ML estimates for possibly hypothetical materials:

We ran ML-HSE06 + SOC on the ZnO/Ga0.75Al0.25N heterojunction on ZnO(10−10) (remark: this method failed a lab check) and found that its E_c(second layer) - E_c(first layer) is 0.53 eV. When Ge on Se's site in ZnBe2Se3 in Cc (in the growth that favours it most) is calculated with ML-r²SCAN with HSE06 band edges (remark: further charges may be stable), the formation energy ΔE_f with the Fermi level at the center of the bandgap is 2.48 eV.